Surrogate-model predictions

At the ML-predicted r2SCAN+rVV10 level, Pm-3n Nb3Pt(110) on Pm-3m CsBr(110) (remark: this method failed a lab check: work of separation) shows a work of separation of 0.89 J/m².
At the ML-predicted r2SCAN+rVV10 level, Yb(100) [Fm3̄m] on a Ti₂AlC(0001) [P6₃/mmc] substrate shows a work of separation of 2.27 J/m².
According to ML-predicted r2SCAN+rVV10, GaSb(110) [F4̄3m] on a TiPtGe(100) [F4̄3m] substrate has a work of separation of 1.53 J/m².
According to ML-predicted r2SCAN+rVV10, LaPb₃(111) [Pm3̄m] on an Al(100) [Fm3̄m] substrate has a work of separation of 1.36 J/m².
At the ML-predicted r2SCAN+rVV10 level, K(100) [Im3̄m] on a Li(110) [Im3̄m] substrate shows a work of separation of 0.37 J/m².
According to ML-predicted r2SCAN+rVV10, RbO(001) [Immm] on a KMgF₃(100) [Pm3̄m] substrate has a work of separation of 0.26 J/m².
According to ML-predicted r2SCAN+rVV10, the Ni(001)/OsO₂(101) interface (remark: this method has passed no lab check, and failed one on pairs that react) has a work of separation of 3.11 J/m².
At the ML-predicted r2SCAN+rVV10 level, MoC(101̄1) [P6̄m2] on a CrB₄(100) [Pnnm] substrate shows a work of separation of 4.55 J/m².
At the ML-predicted r2SCAN+rVV10 level, Im-3m Nb(100) on Pnnm Zr2Se(100) shows a work of separation of 2.66 J/m².
According to ML-predicted r2SCAN+rVV10, Pnma SrNbO3(010) on P4/mmm BaNb4O6(001) has a work of separation of 2.95 J/m².
According to ML-predicted r2SCAN+rVV10, V(110) on ZnWO4(010) (wolframite structure) (remark: this method failed a lab check: a work of adhesion's change between two substrates) has a work of separation of 2.7 J/m².
According to ML-predicted r2SCAN+rVV10, the CoAl(110)/BaF₂(111) interface (remark: this method failed a lab check: a work of adhesion's change between two substrates) has a work of separation of 0.56 J/m².
At the ML-predicted r2SCAN+rVV10 level, Ir₃Si(001) [I4/mcm] on a PbSb₂O₆(101̄2) [P3̄1m] substrate (remark: this method failed a lab check: work of separation) shows a work of separation of 2.3 J/m².
According to ML-predicted r2SCAN+rVV10, Ba₂TiO₄(010) [P2₁/c] on an AlN(101̄0) [P6₃mc] substrate has a work of separation of 1.28 J/m².
At the ML-predicted r2SCAN+rVV10 level, NbRh₃(100) [Pm3̄m] on a KCl(100) [Fm3̄m] substrate (remark: this method failed a lab check: work of separation) shows a work of separation of 0.6 J/m².
According to ML-predicted r2SCAN+rVV10, CuTe(001) [Pmmn] on a NiGe(001) [Pnma] substrate has a work of separation of 0.66 J/m².
At the ML-predicted r2SCAN+rVV10 level, TmIn₃(100) [Pm3̄m] on a TiO₂(100) [P4₂/mnm] substrate (remark: this method failed a lab check: work of separation) shows a work of separation of 1.54 J/m².
According to ML-predicted r2SCAN+rVV10, VRh₃(110) [Pm3̄m] on a ZrW₂(100) [Fd3̄m] substrate has a work of separation of 6.1 J/m².
According to ML-predicted r2SCAN+rVV10, ThN(110) [Fm3̄m] on a Hf₂Si(211) [I4/mcm] substrate has a work of separation of 2.62 J/m².
According to ML-predicted r2SCAN+rVV10, ZrN(100) [Fm3̄m] on a TaN(112̄0) [P6̄m2] substrate has a work of separation of 2.5 J/m².
According to ML-predicted r2SCAN+rVV10, Hf₃AlN(021) [Cmcm] on a BaS₃(100) [P4̄2₁m] substrate (remark: this method failed a lab check: work of separation) has a work of separation of 3.5 J/m².
At the ML-predicted r2SCAN+rVV10 level, IrO₂(110) [P4₂/mnm] on a ZnS(110) [F4̄3m] substrate (remark: this method failed a lab check: work of separation) shows a work of separation of 1.23 J/m².
At the ML-predicted r2SCAN+rVV10 level, HfB₂(0001) [P6/mmm] on a Cs₂GeF₆(111) [Fm3̄m] substrate (remark: this method failed a lab check: work of separation) shows a work of separation of 2.03 J/m².
According to ML-predicted r2SCAN+rVV10, PtSn(101̄0) [P6₃/mmc] on a Sr₂Sn(100) [Pnma] substrate (remark: this method failed a lab check: work of separation) has a work of separation of 1.65 J/m².
According to ML-predicted r2SCAN+rVV10, RbNdSe₂(101̄4) [R3̄m] on a BeO(101̄0) [P6₃mc] substrate has a work of separation of 0.71 J/m².
At the ML-predicted r2SCAN+rVV10 level, BaTiO₃(010) [Amm2] on a ZrMo₂O₈(001) [C2/c] substrate shows a work of separation of 1.12 J/m².
At the ML-predicted r2SCAN+rVV10 level, PrOCl(001) [P4/nmm] on a CdBr₂(0001) [P6₃mc] substrate shows a work of separation of 0.2 J/m².
At the ML-predicted r2SCAN+rVV10 level, I4/mmm ZrH2(112) on P-3m1 Ti2O(01-11) shows a work of separation of 2.15 J/m².
According to ML-predicted r2SCAN+rVV10, YCuO₂(112̄0) [P6₃/mmc] on a MgO(100) [Fm3̄m] substrate has a work of separation of 1.07 J/m².
According to ML-predicted r2SCAN+rVV10, Ti₂N(210) [P4₂/mnm] on a SiC(110) [F4̄3m] substrate (remark: this method failed a lab check: work of separation) has a work of separation of 3.88 J/m².
At the ML-predicted r2SCAN+rVV10 level, Cu(111) [Fm3̄m] on a HgCdTe₂(112) [P4̄m2] [zincblende (110)] substrate (remark: this method failed a lab check: work of separation) shows a work of separation of 1.25 J/m².
According to ML-predicted r2SCAN+rVV10, MgWO₄(010) [P2/c] on a Ca₄Sb₂O(001) [I4/mmm] substrate has a work of separation of 0.89 J/m².